Compound, Method, Remark, Result
interface of Ba0.5Sr0.5HfO3 with BaTiO3 on Ba0.5Pb0.5HfO3(001), an ML model of a dielectric-dependent hybrid + SOC, this method failed a lab check, valence band offset ΔEv (positive if lower in BaTiO3) -0.84 eV
interface of BiGaO3 with SrTiO3 on Ba0.5Ca0.5GeO3(001), an ML model of a dielectric-dependent hybrid + SOC, this method failed a lab check, valence band offset ΔEv (positive if lower in SrTiO3) 0.81 eV
interface of β-(Al0.375Ga0.625)2O3 with β-(Al0.75Ga0.25)2O3 on β-Al0.25Ga1.75O3(001), an ML model of a dielectric-dependent hybrid + SOC, this method failed a lab check, valence band offset ΔEv (positive if lower in β-Al1.5Ga0.5O3) 0.23 eV
interface of KTa0.5Sb0.5O3 with SrHfO3 on LaScO3(001), an ML model of a dielectric-dependent hybrid + SOC, this method failed a lab check, valence band offset ΔEv (positive if lower in SrHfO3) 0.02 eV